Calculated results with some random noise added

monoclinic hafnia, Al–Sn defect pair (AlHf–SnHf) by approximate HSE06 hybrid DFT → binding energy Eb (energy cost of separating the pair) for Al_Hf⁻ + Sn_Hf²⁻ → (Al_Hf-Sn_Hf)³⁻ -0.05 eV
monoclinic zirconium dioxide, Mg–N defect pair (MgZr–NO) by approximate HSE06 hybrid DFT → (3+/2+) thermodynamic transition level above the valence band edge 1.65 eV